Surrogate-model predictions for known or invented materials (not simulated directly):

With ML-HSE06 hybrid DFT, we obtain for amorphous As27Sb5Te68 (remark: a learned potential made the glass) an estimated gap without tail states of 1.2 eV. Calculations on Al3 Mo1 O12 Y3 [No. 2] with ML-r2SCANh yield a static dielectric constant of 20. Calculations on Dy1 Nb3 O14 Sn3 Y1 [No. 2] with ML-r2SCAN+U (remark: without LO-TO splitting) yield a highest zone-center phonon frequency of 824 cm⁻¹. With ML-r2SCAN+U, we obtain for Mg15 Ni1 O32 [No. 143] a formation energy of -1.8 eV per atom.